Estimates for ideal, clean interfaces

1. tetragonal TaP (001) on an orthorhombic FeAl6 (001) substrate: estimated r2SCAN+rVV10 work per unit area to separate the interface into two free surfaces 4.18 J m-2
2. P63mc CdSe(10-10) on Fm-3m BaS(100): estimated r2SCAN+rVV10 work per unit area to separate the interface into two free surfaces 0.57 J m-2
3. orthorhombic Pt2Ge3 (100) on an orthorhombic Nb3B4 (001) substrate: estimated r2SCAN+rVV10 work per unit area to separate the interface into two free surfaces 4.29 J m-2
4. orthorhombic PdSi (101) on a tetragonal Zr2Ni (211) substrate: estimated r2SCAN+rVV10 work per unit area to separate the interface into two free surfaces 3.63 J m-2
5. orthorhombic Ba2ZnAs2 (010) on a monoclinic Ba3As14 (010) substrate: estimated r2SCAN+rVV10 work per unit area to separate the interface into two free surfaces 0.41 J m-2
6. cubic MnSe (100) on an orthorhombic CaSO4 (001) substrate: estimated r2SCAN+rVV10 work per unit area to separate the interface into two free surfaces 0.38 J m-2
7. monoclinic TaSe3 (10-1) on a cubic TiRu (100) substrate: estimated r2SCAN+rVV10 work per unit area to separate the interface into two free surfaces 2.85 J m-2
8. P4mm PbTiO3(100) on F-43m NbFeSb(110): estimated r2SCAN+rVV10 work per unit area to separate the interface into two free surfaces 1.74 J m-2
9. trigonal HfTe2 (0001) on a cubic AlAs (110) substrate: estimated r2SCAN+rVV10 (remark: this method failed a lab check: work of separation) work per unit area to separate the interface into two free surfaces 0.21 J m-2
10. P63/mmc Co(10-10) on Pnnm NiSb2(010): estimated r2SCAN+rVV10 work per unit area to separate the interface into two free surfaces 2.32 J m-2
11. cubic Nb (110) on a monoclinic Ga2S3 (010) substrate: estimated r2SCAN+rVV10 (remark: this method failed a lab check: work of separation) work per unit area to separate the interface into two free surfaces 2.15 J m-2
12. P-3m1 Ag2F(01-11) on Immm V3B4(110): estimated r2SCAN+rVV10 work per unit area to separate the interface into two free surfaces 2.37 J m-2
13. hexagonal NbGe2 (10-11) on a cubic CoSi2 (111) substrate: estimated r2SCAN+rVV10 work per unit area to separate the interface into two free surfaces 2.46 J m-2
14. orthorhombic YCuS2 (001) on a tetragonal Bi2O2Se (101) substrate: estimated r2SCAN+rVV10 work per unit area to separate the interface into two free surfaces 0.53 J m-2
15. hexagonal NbSi2 (0001) on a hexagonal WS2 (0001) substrate: estimated r2SCAN+rVV10 (remark: this method failed a lab check: work of separation) work per unit area to separate the interface into two free surfaces 0.66 J m-2
16. cubic ThN (100) on a hexagonal LaSeF (10-10) substrate: estimated r2SCAN+rVV10 (remark: this method failed a lab check: work of separation) work per unit area to separate the interface into two free surfaces 0.95 J m-2
17. cubic CuAu3 (100) on a tetragonal Ta3B2 (100) substrate: estimated r2SCAN+rVV10 work per unit area to separate the interface into two free surfaces 3.86 J m-2
18. orthorhombic NiSb2 (110) on a hexagonal AlB2 (10-11) substrate: estimated r2SCAN+rVV10 work per unit area to separate the interface into two free surfaces 2.01 J m-2
19. cubic NbIr3 (110) on a hexagonal VB2 (10-11) substrate: estimated r2SCAN+rVV10 work per unit area to separate the interface into two free surfaces 4.49 J m-2
20. tetragonal SrGa4 (103) on a tetragonal WB (112) substrate: estimated r2SCAN+rVV10 work per unit area to separate the interface into two free surfaces 2.26 J m-2
21. cubic NbN (100) on an orthorhombic ScGe2 (021) substrate: estimated r2SCAN+rVV10 work per unit area to separate the interface into two free surfaces 1.71 J m-2
22. Pt3Sn (111) on a Pd2Si (11−21) substrate: estimated r2SCAN+rVV10 (remark: this method has passed no lab check, and failed one on pairs that react) reversible work per unit area to separate the interface into two free surfaces 3.02 J m-2
23. hexagonal MoC (10-10) on an orthorhombic YSi (111) substrate: estimated r2SCAN+rVV10 work per unit area to separate the interface into two free surfaces 3.27 J m-2
24. Ag (001) on a corundum-structured Al2O3 (11−20) substrate: estimated r2SCAN+rVV10 (remark: this method failed a lab check: a work of adhesion's change between two substrates) reversible work per unit area to separate the interface into two free surfaces 0.85 J m-2
25. rhombohedral PdCoO2 (0001) on a hexagonal Pd2Ge (11-21) substrate: estimated r2SCAN+rVV10 work per unit area to separate the interface into two free surfaces 4.12 J m-2
26. monoclinic ScNbO4 (110) on a SiC (110) [F-43m] substrate: estimated r2SCAN+rVV10 work per unit area to separate the interface into two free surfaces 2.18 J m-2
27. Ni(001) on WB(112) (α-MoB structure): estimated r2SCAN+rVV10 (remark: this method has passed no lab check, and failed one on pairs that react) reversible work per unit area to separate the interface into two free surfaces 4.72 J m-2
28. orthorhombic LaRh (010) on a cubic Xe (110) substrate: estimated r2SCAN+rVV10 (remark: this method failed a lab check: work of separation) work per unit area to separate the interface into two free surfaces 0.16 J m-2
29. Imma BaAg2(011) on Im-3m Na(111): estimated r2SCAN+rVV10 work per unit area to separate the interface into two free surfaces 0.62 J m-2
30. trigonal Ag2F (10-10) on a cubic CdTe (100) substrate: estimated r2SCAN+rVV10 (remark: this method failed a lab check: work of separation) work per unit area to separate the interface into two free surfaces 0.88 J m-2
31. hexagonal WN (10-10) on a hexagonal Dy (0001) substrate: estimated r2SCAN+rVV10 work per unit area to separate the interface into two free surfaces 3.51 J m-2
32. Pm-3m HoRh(111) on Pm-3m SmRh(110): estimated r2SCAN+rVV10 work per unit area to separate the interface into two free surfaces 2.96 J m-2